Estimates for ideal, clean interfaces

1. MoTe2 (001) (P21/m) on top of TiRu (110) (Pm-3m): ML-r2SCAN+rVV10 separation work 1.89 J m⁻²
2. ZrRh3 (111) (Pm-3m) on top of MoTe2 (0001) (P63/mmc): ML-r2SCAN+rVV10 (remark: this method failed a lab check: work of separation) separation work 1.66 J m⁻²
3. P-3m1 Sb2Te(0001) on Fd-3m YIr2(100): ML-r2SCAN+rVV10 separation work 2 J m⁻²
4. Pm-3m Ni3Si(110) on C2/m Nb2Se(100): ML-r2SCAN+rVV10 separation work 3.22 J m⁻²